formula; space group; theory; hole effective mass [m₀]
tetragonal Tl3FeF7; P4/mbm, no. 127; ML-r2SCAN+U; 1.89
Se8H7BaTiO5; P-1; ML-r2SCAN+rVV10; 6.0
monoclinic Ca2BiAsO6; P2_1/c, no. 14; ML-r²SCAN; 1.04
orthorhombic Pb2(Se2O5)(SeO3); Pcca, no. 54; ML-r²SCAN; 2.63